{"compound": "TiAl(101) on Ti-ended PbTiO3(100) (tetragonal perovskite structure)", "method": "ML-r2SCAN+rVV10 with HSE06 band edges", "Schottky barrier height for electrons [eV]": 0.28}
{"compound": "Ta₂C(0001)/Ca₄Al₆O₁₃(100) interface", "method": "ML-r2SCAN+rVV10 with HSE06 band edges", "remark": "this method failed a lab check", "Schottky barrier height for electrons [eV]": 1.39}
{"compound": "Hf3Pt2CuInSn2", "space_group": "P3m1", "method": "ML-r2SCAN, quasi-harmonic to first order", "r²SCAN orientation-averaged coefficient of linear thermal expansion at 300 K [10⁻⁶/K]": 7.9}
{"compound": "CaMnCl6", "space_group": "C2/c", "method": "ML-r2SCAN+U+rVV10", "CBM effective mass [m_e]": 3.3}
{"compound": "uranyl metaborate (UB₂O₆)", "space_group": "C2/c", "system": "(010) slab", "method": "ML-r²SCAN", "specific surface energy [J m-2]": 0.37}
{"compound": "LiSH·H₂O", "space_group": "C2/m", "method": "ML-r²SCAN", "remark": "without LO-TO splitting", "highest-frequency Γ mode without LO–TO splitting [1/cm]": 3696}
{"compound": "carbon (C)", "space_group": "P6₃/mmc", "system": "dilute N_C", "method": "ML-r2SCAN+rVV10", "solution energy relative to the elemental solute [eV]": 1.02}
{"compound": "V₂(SiO₄)(Si₂O₇)", "space_group": "R-3m", "method": "ML-r2SCAN+U", "CBM effective mass [m_e]": 9.3}
{"compound": "K₂Na₃SiP₃", "space_group": "Pnma", "method": "ML-r2SCAN+rVV10", "estimated band gap [eV]": 1.45}
{"compound": "NiGe(011)/ZnSiO₃(100) interface", "method": "ML-r2SCAN+rVV10 with HSE06 band edges", "remark": "this method failed a lab check", "Schottky barrier height for electrons [eV]": 2.01}
{"compound": "Pt₂In₂SeTe₃", "space_group": "C2", "method": "ML-HSE06", "E_f [eV atom⁻¹]": -0.49}
{"compound": "Zn₃ZrO₅(-112) slab", "space_group": "P1", "system": "from the bulk band edges", "method": "ML-HSE06", "IP [eV]": 7.03}
{"compound": "ZnCoP₂O₇", "space_group": "P2₁/c", "system": "at 300 K", "method": "ML-r2SCAN+U", "lattice thermal conductivity κl in the absence of isotopic disorder [W/m-K]": 3.09}
{"compound": "6H-SiC(0001)–FeGe interface", "method": "ML-r2SCAN with HSE06 band edges", "remark": "this method failed a lab check", "Schottky barrier height for electrons [eV]": 0.88}
{"compound": "BaZn₂Cu₂SiNi(0001) slab", "space_group": "P6₃/mmc", "method": "ML-RPBE", "CH₃ adsorption energy using the revised PBE functional of Hammer, Hansen and Nørskov [eV]": 0.57}
{"compound": "Mg₁₀Al₁₆CdGe₉N₃₅", "space_group": "P1", "method": "ML-r²SCAN", "K0 [GPa]": 177}